Na2HgLaF7 (space group Imma, No. 74)
functional: ML-r2SCAN
CBM effective mass: 0.84 m_0

Ge22H18Al2P2O8 (space group C2/m, No. 12)
functional: ML-r2SCAN+rVV10
CBM effective mass: 0.73 m_0

NiY2O4 (space group Pnma, No. 62)
functional: ML-r2SCAN+rVV10, without spin-orbit coupling, over all directions
CBM effective mass: 3.0 m_0

Eu2Mo3O12 (space group C2/c, No. 15)
functional: ML-r2SCAN
CBM effective mass: 39 m_0

C9H8N2Cl5 (space group P1)
functional: ML-r2SCAN+rVV10
CBM effective mass: 7.6 m_0

BaCrH5 (space group Pnma, No. 62)
functional: ML-r2SCAN
CBM effective mass: 1.85 m_0

C28H26Ag4O8 (space group P-1)
functional: ML-r2SCAN+rVV10
CBM effective mass: 4.2 m_0

NaTlPb2Cl6 (space group R3, No. 146)
functional: ML-r2SCAN+rVV10
CBM effective mass: 1.37 m_0

CsBaPaO4 (space group I4mm, No. 107)
functional: ML-r2SCAN
CBM effective mass: 16.6 m_0

GeS3 (space group Pnma, No. 62)
functional: ML-r2SCAN+rVV10
CBM effective mass: 0.65 m_0

SbAlPoCl4 (space group I-4, No. 82)
functional: ML-r2SCAN+rVV10
CBM effective mass: 1.78 m_0

gittinsite (CaZrSi2O7)
functional: ML-r2SCAN
CBM effective mass: 3.8 m_0

NaTaMnGe2S6O7 (space group P-4m2)
functional: ML-r2SCAN
CBM effective mass: 2.9 m_0

Ac2La6Hg3O16 (space group C2/c, No. 15)
functional: ML-r2SCAN, without spin-orbit coupling, over all directions
CBM effective mass: 2.39 m_0

La3CuO5 (space group P21/c, No. 14)
functional: ML-r2SCAN
CBM effective mass: 1.67 m_0

LiCaAlS3 (space group Cm)
functional: ML-HSE06 with spin-orbit coupling where it matters, over all directions
CBM effective mass: 0.53 m_0

C8H3Cl3N2O2 (space group P-1, No. 2)
functional: ML-r2SCAN+rVV10
CBM effective mass: 5.9 m_0

Sr3OTe2 (space group C2/c, No. 15)
functional: ML-r2SCAN+rVV10
CBM effective mass: 0.52 m_0

Bi2HgO4 (space group P-1, No. 2)
functional: ML-r2SCAN
CBM effective mass: 0.91 m_0

Li2Fe2W3O12 (space group Pbcn, No. 60)
functional: ML-r2SCAN+U
CBM effective mass: 9.5 m_0

Fr9La3V2F24 (space group Fm-3m, No. 225)
functional: ML-r2SCAN+U
CBM effective mass: 30 m_0

Na2Cr2USe6 (space group C2/m)
functional: ML-r2SCAN
CBM effective mass: 1.47 m_0

LaSiO3Br (space group C2/m, No. 12)
functional: ML-r2SCAN
CBM effective mass: 10.4 m_0

β-KBiSe2
functional: ML-r2SCAN+rVV10
CBM effective mass: 0.228 m_0

In(SH)S (space group Pmn21)
functional: ML-r2SCAN
CBM effective mass: 0.253 m_0

Ag2HfTe3 (space group C2/m, No. 12), carriers: electrons
functional: ML-HSE06 with spin-orbit coupling where it matters, over all directions
CBM effective mass: 0.70 m_0

NaPrTe4 (space group P4/nbm, No. 125)
functional: ML-r2SCAN+rVV10
CBM effective mass: 0.49 m_0

TaH4V3O8 (space group P21/m, No. 11)
functional: ML-r2SCAN+rVV10
CBM effective mass: 5.1 m_0

Rb4GeS4 (space group P42/nmc, No. 137)
functional: ML-r2SCAN+rVV10
CBM effective mass: 0.52 m_0

AlTaMoO6 (space group P42nm, No. 102)
functional: ML-r2SCAN
CBM effective mass: 5.2 m_0

NiTiF6 (space group C2/m, No. 12)
functional: ML-r2SCAN+U
CBM effective mass: 14.2 m_0

TaW5O18(NO2) (space group Cmm2)
functional: ML-r2SCAN+U
CBM effective mass: 0.70 m_0